Compound & Symmetry & Method & ΔH$_{f}$ [eV per atom] \\
\hline
Bi2 Sn1 Y4 & I-42d & ML-r²SCAN+rVV10 & -0.95 \\
CaHg4 & C2/c & ML-DFT-r2SCAN & -0.32 \\
TlMgAsO$_{4}$·6H$_{2}$O & Pmn2$_{1}$ & ML-r²SCAN+rVV10 & -1.30 \\
Ag2 Be1 Ni3 & P4/mmm & ML-DFT-r2SCAN & 0.04 \\
Ag1 Ca3 Cl2 Cu3 O6 & I4mm & ML-r²SCAN+rVV10 & -1.82 \\
Ba3 O5 Ti1 & Amm2 & ML-r²SCAN+U & -3.18 \\
Lu2Sn3 & P2/m & ML-DFT-r2SCAN & -0.53 \\
Ca2 Ga1 Ni9 & Cmmm & ML-DFT-r2SCAN & -0.17 \\
Si2 Sr1 Y1 & Amm2 & ML-DFT-r2SCAN & -0.66 \\
Mo3Cr3Ga2 & R32 & ML-DFT-r2SCAN & -0.02 \\
Ag1 Cd1 Ge1 Nd5 & F-43m & ML-DFT-PBEsol & -0.35 \\
P2 Sr1 Zr1 & R-3m & ML-DFT-r2SCAN & -1.43 \\
FeScN2 & I-42d & ML-r²SCAN+rVV10 & -1.03 \\
Mg1 Mo4 Ni4 Pr2 Sr1 & Cmmm & ML-DFT-r2SCAN & -0.03 \\
Be2 Cl13 Cs3 In2 & R-3c & ML-r²SCAN+rVV10 & -1.85 \\
Pd2 Rh1 Y3 & P-3m1 & ML-DFT-r2SCAN & -0.88 \\
K3VO4 & Cmcm & ML-DFT-HSE06 & -2.24 \\
As1 Ga1 Pt10 Sc1 Te12 & P2$_{1}$/c & ML-DFT-r2SCAN & -0.48 \\
ZrMo2N4 & Immm & ML-DFT-r2SCAN & -0.87 \\
Ba1 Cr2 O8 Sr2 & C2 & ML-r²SCAN+U & -2.71 \\
Th2Sn2Sb5Pd6Pt4 & Pm & ML-DFT-r2SCAN & -0.72 \\
Co28 Ir21 Ni3 & I4/mcm & ML-DFT-r2SCAN & 0.03 \\
Ba1 Ge2 Se6 Tl4 & C2 & ML-r²SCAN+rVV10 & -0.71 \\
In1 O6 Pd3 & Cmmm & ML-DFT-r2SCAN & -0.84 \\
Au1 Rh2 Zr3 & P4/mmm & ML-DFT-r2SCAN & -0.69 \\
S5O12 & P42/nmc & ML-DFT-HSE06 & -0.95 \\
Mn1 O5 Si1 Sr1 & Pnnm & ML-r²SCAN+U & -2.77 \\
Hf2 N7 Sc5 & R-3m & ML-DFT-r2SCAN & -2.17 \\
In1 Ir2 Ni2 Rh1 & Pmmm & ML-DFT-r2SCAN & -0.03 \\
Al1 Cr12 N11 Zr7 & Fm-3m & ML-DFT-r2SCAN & -1.06 \\
Ru2 Zn1 Zr3 & P4/mmm & ML-DFT-r2SCAN & -0.58 \\
Na2 Sn1 Te3 & P2$_{1}$/c & ML-r²SCAN+rVV10 & -0.66 \\